{"compound": "Ba2MgGePSe4", "space_group": "P-1", "method": "ML-hybrid DFT (HSE06)", "high-frequency dielectric constant ε∞": 6.0}